* monolayer Bi2Se3 on RuAl(110): ML-r2SCAN+rVV10 unrelaxed work of adhesion 3.25 J m⁻²
* 1L-TiS3 in contact with PdTe2: ML-r2SCAN+rVV10 unrelaxed work of adhesion 0.32 J m⁻²
* 1L-GaTe in contact with Cd (0001): ML-r2SCAN+rVV10 unrelaxed work of adhesion 0.35 J m⁻²
* 1L-SnO in contact with VS2: ML-r2SCAN+rVV10 unrelaxed work of adhesion 0.26 J m⁻²
* 1L-GaSe in contact with CuZn (110): ML-r2SCAN+rVV10 unrelaxed work of adhesion 0.35 J m⁻²
* 1L-Bi2Te3 in contact with Cd (0001): ML-r2SCAN+rVV10 unrelaxed work of adhesion 0.47 J m⁻²
* 1L-MoSSe (S side down) in contact with Rh (111): ML-r2SCAN+rVV10 unrelaxed work of adhesion 1.65 J m⁻²
* monolayer HfS2 on Ir(110): ML-r2SCAN+rVV10 unrelaxed work of adhesion 2.07 J m⁻²
* monolayer WSi2N4 on TaN(100): ML-r2SCAN+rVV10 unrelaxed work of adhesion 0.76 J m⁻²
* 1L-PdS2 in contact with Tl (10-10): ML-r2SCAN+rVV10 unrelaxed work of adhesion 0.47 J m⁻²
* monolayer PtSe2 on Sc(0001): ML-r2SCAN+rVV10 unrelaxed work of adhesion 3.81 J m⁻²
* 1L-MoSi2N4 in contact with AuIn2 (111): ML-r2SCAN+rVV10 unrelaxed work of adhesion 0.29 J m⁻²